monoclinic InTaO4(110) on a cubic ZnSe(110) substrate by ML-r2SCAN+rVV10 with HSE06 band edges → valence band offset ΔEv (positive if lower in ZnSe) -2.43 eV
cubic SiGe(110) on a hexagonal CdSe(10-10) substrate by ML-r2SCAN+rVV10 with HSE06 band edges → valence band offset ΔEv (positive if lower in CdSe) 1.25 eV
hexagonal ZnO(0001)A on an orthorhombic GeS(100) substrate by ML-r2SCAN+rVV10 with HSE06 band edges → valence band offset ΔEv (positive if lower in GeS) -1.88 eV
orthorhombic ZrGeTe4(010) on a cubic RuSi(100) substrate by ML-r2SCAN+rVV10 with HSE06 band edges → valence band offset ΔEv (positive if lower in RuSi) 0.05 eV
hexagonal SrAgP(10-10) on a thortveitite-type In2Si2O7(110) substrate by ML-r2SCAN+rVV10 with HSE06 band edges → valence band offset ΔEv (positive if lower in In2Si2O7) 4.31 eV
tetragonal CdGeAs2(101) on an orthorhombic Sb2Se3(100) substrate, coincidence cell 2 by ML-r2SCAN+rVV10 with HSE06 band edges → valence band offset ΔEv (positive if lower in Sb2Se3) 0.72 eV
P-3m1 MgCl2(0001) on P-4m2 AlInAs2(100) [zincblende (110)] by ML-r2SCAN+rVV10 with HSE06 band edges → valence band offset ΔEv (positive if lower in AlInAs2) -3.81 eV
tetragonal InGaAs2(112) [zincblende (110)] on a cubic Na2S(110) substrate by ML-r2SCAN+rVV10 with HSE06 band edges → valence band offset ΔEv (positive if lower in Na2S) 2.28 eV
cubic SrTe(100) on a rhombohedral RbTmO2(10-14) substrate by ML-r2SCAN+rVV10 with HSE06 band edges (remark: 4f levels left out) → valence band offset ΔEv (positive if lower in RbTmO2) 1.58 eV
P63/mmc BN(0001) on I-4 Cu2ZnSnSe4(100) by ML-r2SCAN+rVV10 with HSE06 band edges → valence band offset ΔEv (positive if lower in Cu2ZnSnSe4) -0.85 eV
cubic BaSnO3(100) on a cubic ZnAl2O4(110) substrate by ML-r2SCAN+rVV10 with HSE06 band edges → valence band offset ΔEv (positive if lower in ZnAl2O4) 0.51 eV
P42/mnm MgF2(100) on Pmn21 Ag3PS4(100) by ML-r2SCAN+rVV10 with HSE06 band edges → valence band offset ΔEv (positive if lower in Ag3PS4) -5.05 eV
P4/nmm PbClF(001) on P-3m1 HfS2(0001) by ML-r2SCAN+rVV10 with HSE06 band edges → valence band offset ΔEv (positive if lower in HfS2) -1.24 eV
cubic Xe(111) on a tetragonal Sm2O2Te(102) substrate, coincidence cell 2 by ML-r2SCAN+rVV10 with HSE06 band edges (remark: 4f levels left out) → valence band offset ΔEv (positive if lower in Sm2O2Te) -4.62 eV
monoclinic ScAl3N4(010) [wurtzite (11-20)] on a trigonal BaMg2P2(10-11) substrate by ML-r2SCAN+rVV10 with HSE06 band edges → valence band offset ΔEv (positive if lower in BaMg2P2) -1.52 eV
P3121 Te(10-10) on C2/c SrAl4O7(001) by ML-r2SCAN+rVV10 with HSE06 band edges → valence band offset ΔEv (positive if lower in SrAl4O7) 2.82 eV
monoclinic XeF4(10-2) on a cubic ZnSe(110) substrate by ML-r2SCAN+rVV10 with HSE06 band edges → valence band offset ΔEv (positive if lower in ZnSe) -2.22 eV
Pnma GeSe(100) on P63/mmc MoS2(0001) by ML-r2SCAN+rVV10 with HSE06 band edges → valence band offset ΔEv (positive if lower in MoS2) 0.66 eV
chalcopyrite CuBS2(101) on a γ-Bi2MoO6(120) substrate by ML-r2SCAN+rVV10 with HSE06 band edges → valence band offset ΔEv (positive if lower in Bi2MoO6) 1.95 eV
orthorhombic ZnSb(100) on a cubic AlSb(111)A substrate, coincidence cell 2 by ML-r2SCAN+rVV10 with HSE06 band edges → valence band offset ΔEv (positive if lower in AlSb) 0.45 eV
orthorhombic Si2N2O(010) on a hexagonal Al5C3N(0001) substrate by ML-r2SCAN+rVV10 with HSE06 band edges → valence band offset ΔEv (positive if lower in Al5C3N) -1.43 eV
mullite-type Bi2Al4O9(100) on a monoclinic VS4(11-1) substrate by ML-r2SCAN+rVV10 with HSE06 band edges → valence band offset ΔEv (positive if lower in VS4) -0.43 eV
monoclinic ZrSe3(001) on a tetragonal BAsO4(100) substrate by ML-r2SCAN+rVV10 with HSE06 band edges → valence band offset ΔEv (positive if lower in BAsO4) 5.59 eV
orthorhombic Bi2TeO6(010) on an orthorhombic LaGaO3(110) substrate by ML-r2SCAN+rVV10 with HSE06 band edges → valence band offset ΔEv (positive if lower in LaGaO3) 0.19 eV
cubic LiBr(100) on a cubic SrO(100) substrate by ML-r2SCAN+rVV10 with HSE06 band edges → valence band offset ΔEv (positive if lower in SrO) -0.90 eV
Cmcm AgCuS(010) on Fm-3m PbS(100) by ML-r2SCAN+rVV10 with HSE06 band edges → valence band offset ΔEv (positive if lower in PbS) -0.85 eV
orthorhombic FeSe2(101) on a monoclinic HfSe3(001) substrate by ML-r2SCAN+rVV10 with HSE06 band edges → valence band offset ΔEv (positive if lower in HfSe3) 0.06 eV
antifluorite Na2Te(111) on a cubic AlAs(110) substrate by ML-r2SCAN+rVV10 with HSE06 band edges → valence band offset ΔEv (positive if lower in AlAs) 0.24 eV
tetragonal Ba4As2O(001) on a cubic IrP3(110) substrate, coincidence cell 2 by ML-r2SCAN+rVV10 with HSE06 band edges → valence band offset ΔEv (positive if lower in IrP3) -0.94 eV
cubic BP(110) on an orthorhombic YAlO3(100) substrate, coincidence cell 2 by ML-r2SCAN+rVV10 with HSE06 band edges → valence band offset ΔEv (positive if lower in YAlO3) 4.03 eV
rhombohedral YOF(0001) on a cubic Ge(111) substrate by ML-r2SCAN+rVV10 with HSE06 band edges → valence band offset ΔEv (positive if lower in Ge) -3.28 eV
F-43m ZnTe(100) on Pm-3m BaSnO3(100), fit 2 by ML-r2SCAN+rVV10 with HSE06 band edges → valence band offset ΔEv (positive if lower in BaSnO3) 2.28 eV